Within ML-rev-vdW-DF2, CSbY3 [P4/mbm, #127] is found to have a heat of formation of -0.74 eV atom⁻¹. Within ML-r2SCAN+U, AgCo3CuO8Sm3 [P-4m2, #115] is found to have a heat of formation of -2.18 eV atom⁻¹. the calcium holmium zinc oxide Ca5Ho8Zn4O21 [I4/m, #87] was studied in ML-r2SCAN meta-GGA, where its heat of formation equals -3.22 eV atom⁻¹. Within ML-r2SCAN meta-GGA, the Ag-Al compound AgAl7 [R-3m, #166] is found to have a heat of formation of 0.00 eV atom⁻¹.